The (101) surface of P10H12Br10S8 in P-1 (from the bulk band edges) was studied in ML-HSE06, where its valence band maximum below the vacuum level equals 6.74 eV. Within ML-r²SCAN, a (110)-oriented tetragonal Cu2GaSbO6 surface in I4/m, tetragonal (from the bulk band edges) is found to have a valence band maximum below the vacuum level of 6.48 eV. a (113)-oriented monoclinic CaGaO2Cl surface in C2/m, monoclinic (from the bulk band edges) was studied in ML-HSE06, where its valence band maximum below the vacuum level equals 7.64 eV. Within ML-HSE06, the (110) surface of KNa2InO2 in I4mm (from the bulk band edges) is found to have a valence band maximum below the vacuum level of 2.90 eV. Within ML-r²SCAN, the (110) surface of Sr3Hf2Tl4Ru2O15 in F-43m (from the bulk band edges) is found to have a valence band maximum below the vacuum level of 4.46 eV. The (010) surface of Ba2HgO2Br2 in C2/m (from the bulk band edges) was studied in ML-r²SCAN, where its valence band maximum below the vacuum level equals 5.55 eV. a (210)-oriented cubic Zn3WO6 surface in Pa-3, cubic (from the bulk band edges) was studied in ML-r²SCAN, where its valence band maximum below the vacuum level equals 7.07 eV. a (001)-oriented tetragonal Cs4USe4 surface in I-42m, tetragonal (from the bulk band edges) was studied in ML-HSE06, where its valence band maximum below the vacuum level equals 3.36 eV.